Approximate values from a learned model for known or invented materials (not simulated directly).

Task: estimate the ML model of a learned potential result for a-Al0.58Si0.42OxNy (N/(N+O) = 0.28).
Answer: mass density (ρ) 2.80 g/cm³

Task: estimate the ML-r2SCAN result for the (001) surface of Fe9Ga7O24 (P1).
Answer: ionisation energy 5.88 eV

Q: What does ML-r2SCAN give for the (011) surface of orthorhombic KHfO(AsO4) (Pna21, #33)?
A: The surface energy is 0.92 J m-2.

Task: estimate the ML-r2SCAN result for Os8Al4C (Pmm2).
Answer: plasma frequency ωp 3.33 eV

Task: estimate the ML-r2SCAN+rVV10 result for monoclinic Cd2Sn2SbP3 (C2, #5).
Answer: isotope-pure κph at T = 300 K, averaged over directions (BTE, r2SCAN) 8.5 W/mK

Q: What does ML-r2SCAN give for rhombohedral CsZr2(AsO4)3 (R-3c, #167) (for T = 300 K)?
A: The kL (no isotope scattering) is 1.41 W/mK.

Task: estimate the ML-r2SCAN+rVV10 with HSE06 band edges result for the PdSe2 (001)/SiC2N4 (111) heterojunction.
Answer: valence band offset (PdSe2 relative to SiC2N4) 1.55 eV

Task: estimate the ML-r2SCAN+rVV10 result for trigonal Mg2ZnCl6 (P-31m, #162).
Answer: shear modulus μ 14.3 GPa

Q: What does ML-r2SCAN give for triclinic LuB6O9(OH)3 (P1, #1)?
A: The electron effective mass is 0.60 m_e.

Task: estimate the ML-r2SCAN with hybrid band edges result for the a-Ti0.5Y0.5O1.27N0.32/Si interface (remark: a learned potential made the glass; this method failed a lab check).
Answer: electron barrier height 0.67 eV

Task: estimate the ML-r2SCAN result for Co3Ca on amorphous SiO2 (remark: a learned potential made the glass; this method failed a lab check).
Answer: EWF 3.05 eV

Q: What does ML-HSE06 with spin–orbit coupling give for the In0.375Ga0.625P–InSb heterointerface, strained to GaSb (001) (remark: this method failed a lab check)?
A: The valence band offset (In0.375Ga0.625P relative to InSb) is -0.86 eV.